Calculated results with some random noise added

Task: estimate the approximate HSE06 result for tungsten on the hafnium site beside calcium in place of one hafnium atom in monoclinic HfO2.
Answer: (0/-1) level measured from the valence band maximum 3.36 eV

Task: estimate the approximate HSE06 result for N occupying one O site and the F-on-O substitution side by side in alpha-Al2O3 (R-3c).
Answer: binding energy (positive if they attract) (F_O(+1) + N_O(-1) → F_O–N_O(0)) 1.02 eV